Estimated by a model fitted to DFT

wurtzite AlN, O_i diffusion, doubly positive by estimated DFT-r2SCAN → migration barrier 2.18 eV
3C-SiC (F-43m), Sb on Si's site next to interstitial H by estimated DFT-HSE06 (remark: shallow levels aren't counted) → (+2/0) defect level below the bottom of the conduction band 1.02 eV
CuAu-I ordered InGaAs2, niobium dopant on an indium site adjacent to a germanium dopant on an indium site, an ordered alloy by ML-estimated DFT-HSE06 (remark: shallow levels aren't counted) → (+3/+1) defect level below the bottom of the conduction band 0.57 eV
monoclinic HfO2 (P21/c), interstitial Cu next to interstitial vanadium (V, which isn't a vacancy) by ML-estimated DFT-HSE06 (remark: shallow levels aren't counted) → (0/−1) defect level above the top of the valence band 4.93 eV
wurtzite ZnO, magnesium dopant on a zinc site adjacent to a chlorine dopant on an oxygen site by ML-predicted DFT-HSE06 → pair binding energy (energy cost of separating the pair) for (Cl_O–Mg_Zn)[+1] formed from Cl_O[+1] + Mg_Zn[0] -0.11 eV
wurtzite GaN (P63mc), Li on Ga's site next to Ta on Ga's site by surrogate DFT-HSE06 (remark: shallow levels aren't counted) → (+1/0) defect level above the top of the valence band 0.39 eV
theta-Al2O3, niobium dopant on an aluminum site adjacent to a nitrogen dopant on an oxygen site by ML-predicted DFT-HSE06 → pair binding energy (energy cost of separating the pair) for neutral pair from neutral constituents 3 eV
beta-Ga2O3 (C2/m), Lu on Ga's site next to interstitial Ga by ML-estimated DFT-HSE06 → pair binding energy (energy cost of separating the pair) for (Lu_Ga–Ga_i)[+1] formed from Lu_Ga[0] + Ga_i[+1] 0.23 eV